Approximate values: calculated results with some random noise added.

The value we adopt for the approximate DFT-HSE06 substitutional impurity energy on the silicon site in the bulk region of Si<sub>0.75</sub>Ge<sub>0.25</sub>, referenced to the principal interface site of Te in place of Ge or Si at the interface of Si on Si0.75Ge0.25(001) (1.66×10¹⁴ per cm²) (remark: the alloy is an ordered stand-in) is 0.03 eV.
The entry for N_Ge or N_Si at the Si<sub>0.5</sub>Ge<sub>0.5</sub>/Si(001) interface (1.69×10¹⁴ per cm²) (remark: another sort of site lies lower; the alloy is an ordered stand-in) records the approximate DFT-r2SCAN E<sub>rel</sub> of an interstitial in bulk Si vs. the main interface site as about -0.10 eV.
Property: energy for Ge-site substitution in the second atomic layer of Ge with respect to the main interfacial site; system: GaAs on Ge(001) with N incorporated on Ge sites at the interface (1.55×10¹⁴ per cm²); approximate DFT-r2SCAN value: 0.01 eV.
The approximate DFT-r2SCAN functional places the substitutional impurity energy on the nitrogen site in the bulk region of GaN, referenced to the principal interface site for P_N at the AlN/GaN(0001) interface (2.85×10¹⁴ per cm²) at 0.00 eV.
We consider interfacial Si occupying Ga or In lattice sites in the In<sub>0.5</sub>Ga<sub>0.5</sub>P/GaAs(001) heterostructure (1.56×10¹⁴ per cm²), for which the approximate DFT-HSE06 impurity energy on the Ga sublattice in the first atomic plane of In<sub>0.5</sub>Ga<sub>0.5</sub>P, referenced to the principal interfacial site is about 0.2 eV.
At the approximate DFT-r2SCAN level, the substitutional impurity energy on the arsenic site in the bulk region of GaAs, referenced to the principal interface site for O_As at the Al<sub>0.5</sub>Ga<sub>0.5</sub>As/GaAs(001) interface (1.56×10¹⁴ per cm²) is about 1.1 eV.
Within the approximate DFT-HSE06 approximation, the energy for Si-site substitution in the second atomic layer of Si with respect to the main interfacial site for substitutional N on Ge or Si sites at the Ge/Si(110) interface (1.59×10¹⁴ per cm²) (remark: another sort of site lies lower) takes the value about 0.1 eV.
Here the energy for Si-site substitution in the second Si<sub>0.75</sub>Ge<sub>0.25</sub> atomic layer with respect to the main interfacial site for Zn in place of Ge or Si at the interface of Si0.75Ge0.25 on Si(001) (1.69×10¹⁴ per cm²) (remark: the alloy is an ordered stand-in) is given by approximate DFT-r2SCAN as about 0.02 eV.
